These calculated values have been blurred a little, so none is exact

Q: What does approximate HSE06 give for Lu on Hf's site in monoclinic HfO2 (P21/c)?
A: The energy of the 0/-1 transition above the valence band top is 0.64 eV.